Provenance: each value below was estimated by a machine-learned model emulating the named method, and none was calculated or measured. Some random noise has been added.

[ML-estimated DFT-HSE06] The incremental binding energy (separate cluster and interstitial minus the combined complex, all neutral) for the vacancy-centred N4V cluster in α-germanium with the H_i defect attached is about 2.26 eV.
Next is a complex of an interstitial Fe atom and substitutional vanadium in Ge, where ML-estimated DFT-HSE06 puts the complex binding energy (neutral defects, energy released on pairing) at 1.9 eV.
The ML-estimated r2SCAN+rVV10 value of the relaxed separation work (lower of the values for leaving the impurity on the film or on the substrate) for Ga (010)/MgF2 (100) (rutile structure) with H at a coverage of 1.45 ML between film and substrate (remark: this method failed a lab check: a work of adhesion's change between two substrates) is 0.36 J/m^2.
For Mo on Ge's site next to Mo on Ge's site in diamond-cubic Ge (Fd-3m), the Eb (neutral defects, positive = bound) expected from ML-estimated DFT-HSE06 is about 1.57 eV.
